Properties predicted by machine learning for known or invented materials (not calculations)

Ta5Si3(110) [I4/mcm]/PtP2(100) [Pa-3] / ML-r2SCAN+rVV10 with HSE06 band edges (remark: this method failed a lab check) / n-type barrier height: 1.01 eV
PtIn2(111) [Fm-3m]/MgO(100) [Fm-3m] / ML-r2SCAN+rVV10 with HSE06 band edges (remark: this method failed a lab check) / n-type barrier height: 3.46 eV
HfC(100) [Fm-3m]/Cu2WS4(001) [I-42m] / ML-r2SCAN+rVV10 with HSE06 band edges (remark: this method failed a lab check) / n-type barrier height: 0.41 eV
Fm-3m Ag(110) on P-3m1 La2O2S(0001) / ML-r2SCAN+rVV10 with HSE06 band edges (remark: this method failed a lab check) / n-type barrier height: 1.58 eV
Ir(111) [Fm-3m]/Fe3Al2Si3(001) [P-1] / ML-r2SCAN+rVV10 with HSE06 band edges (remark: this method failed a lab check) / n-type barrier height: 0.90 eV
Im-3m W(110) on F-43m BeTe(100), fit 2 / ML-r2SCAN+rVV10 with HSE06 band edges (remark: this method failed a lab check) / n-type barrier height: 1.91 eV
CoSi(100) [P213]/Rb2Se3(010) [Cmc21] / ML-r2SCAN+rVV10 with HSE06 band edges (remark: this method failed a lab check) / n-type barrier height: 0.29 eV
K(100) [Im-3m]/GaN(100) [F-43m] / ML-r2SCAN+rVV10 with HSE06 band edges (remark: this method failed a lab check) / n-type barrier height: 1.04 eV